Estimates for ideal, clean interfaces

Q: What does surrogate r2SCAN+rVV10 give for Pm-3m TbMg(100) on I-42d CuAlSe2(110) (remark: this method failed a lab check: work of separation)?
A: The separation work is 2.24 J/m2.